Learned estimates of DFT results:

Calculations on Ti<sub>2</sub>MoS<sub>3</sub> (Immm) with ML-DFT-r2SCAN yield an E<sub>coh</sub> per atom of 5.15 eV/atom.

Calculations on Mg<sub>2</sub>CoB<sub>6</sub> (Pbam) with ML-DFT-r2SCAN yield an E<sub>coh</sub> per atom of 5.24 eV/atom.

With ML-DFT-r2SCAN, we obtain for WBeSb<sub>2</sub> (I4<sub>1</sub>md) an E<sub>coh</sub> per atom of 4.02 eV/atom.

Calculations on Ca<sub>6</sub>Cu<sub>6</sub>BiSbP<sub>4</sub> (P-6) with ML-DFT-r2SCAN yield an E<sub>coh</sub> per atom of 3.81 eV/atom.

Calculations on ScMo<sub>2</sub>O<sub>7</sub>F (P2/c) with ML-DFT-r2SCAN yield an E<sub>coh</sub> per atom of 5.91 eV/atom.

With ML-r2SCAN+rVV10, we obtain for Bi<sub>2</sub>AsP (Pmm2) an E<sub>coh</sub> per atom of 2.87 eV/atom.

With ML-DFT-r2SCAN, we obtain for Ni<sub>3</sub>YO<sub>6</sub> (R-3) an E<sub>coh</sub> per atom of 5.23 eV/atom.

Calculations on Rh<sub>14</sub>CuZn (P4/mmm) with ML-DFT-r2SCAN yield an E<sub>coh</sub> per atom of 5.09 eV/atom.

With ML-DFT-r2SCAN, we obtain for PdMgNi2 (F-43m) an E<sub>coh</sub> per atom of 3.93 eV/atom.

Calculations on Pt<sub>3</sub>GaGe<sub>5</sub> (Imm2) with ML-DFT-r2SCAN yield an E<sub>coh</sub> per atom of 4.73 eV/atom.

Calculations on BiCuCrS<sub>3</sub> (Cmcm) with ML-r2SCAN+rVV10 yield an E<sub>coh</sub> per atom of 3.84 eV/atom.

Calculations on ScMg3Pd4 (P4/mmm) with ML-DFT-r2SCAN yield an E<sub>coh</sub> per atom of 3.95 eV/atom.

Calculations on Hg<sub>7</sub>Cd<sub>16</sub>IrP<sub>16</sub>S<sub>8</sub> (P1) with ML-r2SCAN+rVV10 yield an E<sub>coh</sub> per atom of 2.61 eV/atom.

Calculations on Ca<sub>2</sub>IrSiSe<sub>6</sub> (P2<sub>1</sub>) with ML-DFT-r2SCAN yield an E<sub>coh</sub> per atom of 4.20 eV/atom.

Calculations on Ta<sub>2</sub>In<sub>9</sub>As<sub>18</sub> (P-62m) with ML-DFT-r2SCAN yield an E<sub>coh</sub> per atom of 3.19 eV/atom.

With ML-DFT-r2SCAN, we obtain for YMgZnSn (Pmmm) an E<sub>coh</sub> per atom of 3.09 eV/atom.

Calculations on orthorhombic SmNi4P2 (samarium nickel phosphide) (Pnnm) with ML-DFT-r2SCAN yield an E<sub>coh</sub> per atom of 5.04 eV/atom.

With ML-DFT-r2SCAN, we obtain for Ce<sub>2</sub>V<sub>17</sub>Si<sub>19</sub>Sn<sub>3</sub> (Amm2) an E<sub>coh</sub> per atom of 5.03 eV/atom.

Calculations on Cs<sub>3</sub>W<sub>2</sub>N<sub>5</sub> (I4<sub>1</sub>) with ML-DFT-r2SCAN yield an E<sub>coh</sub> per atom of 4.87 eV/atom.

With ML-DFT-r2SCAN, we obtain for Hg3As6Co12Cl (R3m) an E<sub>coh</sub> per atom of 3.52 eV/atom.

With ML-DFT-r2SCAN, we obtain for W<sub>3</sub>Bi<sub>4</sub> (Pbcn) an E<sub>coh</sub> per atom of 4.51 eV/atom.

With ML-r2SCAN+rVV10, we obtain for Sr<sub>2</sub>Ca<sub>2</sub>Be<sub>3</sub>(SO<sub>4</sub>)F<sub>12</sub> (P-4) an E<sub>coh</sub> per atom of 5.42 eV/atom.

Calculations on Zn2Ni3Si3N8 (C2) with ML-DFT-r2SCAN yield an E<sub>coh</sub> per atom of 4.85 eV/atom.

With ML-DFT-r2SCAN, we obtain for MgSc<sub>2</sub>Te<sub>4</sub> (Cmcm) an E<sub>coh</sub> per atom of 3.96 eV/atom.